Approximate values from a learned model for possibly hypothetical materials

ML-r2SCAN meta-GGA predicts that one bismuth and one manganese atom with their lattice sites swapped in orthorhombic Fe₅MnBi₃BaK₂O₁₅ [No. 59] (charge: 0) has a ΔE for site exchange of a nearby atom pair of 0.98 eV.

ML-r2SCAN meta-GGA gives P and Ni on each other's sites in NiP2TeO9 [Pnma] (charge: 0) a ΔE for site exchange of a nearby atom pair of 4.01 eV.

ML-r2SCAN meta-GGA predicts that Sr and Ga on each other's sites in Sr6CuGa [Amm2] (charge: 0) has a ΔE for site exchange of a nearby atom pair of 1.48 eV.

ML-r2SCAN meta-GGA predicts that one antimony and one rhodium atom with their lattice sites swapped in triclinic YGaSb₃Rh₂Au₄ [No. 2] (charge: 0) has a ΔE for site exchange of a nearby atom pair of 2.02 eV.